Machine-learning estimates for real and hypothetical materials (not calculations).

* Np2(CN2)N2 in P-3m1: ML-r2SCAN formation energy -1.14 eV/atom
* glassy Si19.5Ge10.8Sr4.5O65.2: ML-r2SCAN (remark: a learned potential made the glass) formation energy -2.73 eV/atom
* Cs14Fe8Ag7F45 in P-1: ML-r²SCAN, quasi-harmonic to first order mean linear thermal expansion at 300 K by r2SCAN 25.8 10⁻⁶/K
* film of largely disordered OsLu on Al2O3: ML-r2SCAN (remark: a learned potential made the glass) unrelaxed work of separation 4.24 J/m²
* Te(10-10)/V2O5(001) interface: ML-r²SCAN+rVV10 with HSE06 band edges valence offset (film less substrate) 2.58 eV
* Hf2TcB3W4Au in P4/mmm: ML-r2SCAN bulk modulus 263 GPa
* BaMgH2F2 in Pnma, (001) slab: ML-r2SCAN ionization potential 5.17 eV
* Fe3Ge deposited on GaAs(110): ML-r²SCAN with HSE06 band edges (remark: this method failed a lab check) electron barrier 0.52 eV
* film of Si3Tc on SiO2: ML-r2SCAN (remark: a learned potential made the glass) unrelaxed work of separation 0.48 J/m²
* CdAlPS in R3m: ML-r²SCANh static dielectric constant 9.0
* Ge–In0.375Al0.625As0.625P0.375 heterointerface, pseudomorphic on ZnS(110): ML-HSE06 with spin–orbit coupling (remark: this method failed a lab check) hole barrier from the first layer into the second 1.02 eV
* Sr2CaGe2O7 in P-421m: ML-r2SCAN electron effective mass 0.45 m_e